ML-HSE06 predicts that K2LiCr6Ga3O24 (space group I4mm) has an estimated E_g of 3.63 eV.

ML-HSE06 gives Mn8ReF4(PF4)(SF4)6 (space group P-4) an estimated E_g of 2.27 eV.

ML-HSEsol predicts that Cu2CdSnO4 (space group I-42m) has an estimated E_g of 0.23 eV.

ML-HSE06 gives Pr2Pt2O7 (space group Fd-3m) (remark: 4f levels left out) an estimated E_g of 2.61 eV.

ML-HSE06 gives RuIrGaSi (space group F-43m) an estimated E_g of 0.00 eV.

ML-HSE06 predicts that K2Zn3(SeO3)4 (space group C2/c) has an estimated E_g of 5.56 eV.

ML-HSE06 gives Cd4Al6Te13 (space group I-43m) an estimated E_g of 2.32 eV.

ML-HSE06 predicts that Ni2Sr4F9 (space group C2/c) has an estimated E_g of 0.63 eV.

ML-HSE06 predicts that Ta16S31 (space group R3m) has an estimated E_g of 0.00 eV.

ML-HSE06 predicts that Sr2PN3 (space group Cmcm) has an estimated E_g of 2.93 eV.

ML-HSE06 predicts that CrTeSe4 (space group P2/m) has an estimated E_g of 0.00 eV.

ML-HSE06 predicts that LaHf3N4 (space group R-3m) has an estimated E_g of 0.00 eV.

ML-HSE06 predicts that Mn2Zn3Sb4 (space group P63mc) has an estimated E_g of 0.00 eV.

ML-GW (G₀W₀@r2SCAN) gives La6ZnGe2S14 (space group P3) an estimated E_g of 3.31 eV.

ML-HSE06 predicts that SrLa2ScO4N (space group I4/mcm) has an estimated E_g of 2.60 eV.

ML-HSE06 gives K2InGaBr4 (space group P2/m) an estimated E_g of 3.34 eV.

ML-HSE06 predicts that PbHfCl6 (space group R-3) has an estimated E_g of 4.64 eV.

ML-HSE06 predicts that Mg7Al22O40 (space group C2) has an estimated E_g of 6.47 eV.

ML-HSE06+D3 gives Rb2As3 (space group P3m1) an estimated E_g of 1.06 eV.

ML-HSE06 predicts that Sb4Se5S (space group R3m) has an estimated E_g of 0.50 eV.

ML-HSE06 gives Rb12Er3BO12 (space group P2/m) (remark: 4f levels left out) an estimated E_g of 2.93 eV.

ML-DD-r2SCANH with spin-orbit coupling gives C10H24N2O4 (space group C2/m) an estimated E_g of 9.25 eV.

ML-HSE06 gives SrGeH4Se4 (space group P-3m1) an estimated E_g of 1.79 eV.

ML-HSE06 gives Ca3HfMn4C2O14 (space group Cmc21) an estimated E_g of 3.81 eV.